Machine-learning estimates, not calculations

According to ML-predicted r2SCAN+rVV10, an YSi₂(103) [I4₁/amd]/TiC(100) [Fm3̄m] junction has a work of separation W_sep of 1.9 J/m².
At the ML-predicted r2SCAN+rVV10 level, a FeSe₂(001) [Pnnm]/Si₂N₂O(100) [Cmc2₁] junction shows a work of separation W_sep of 2.1 J/m².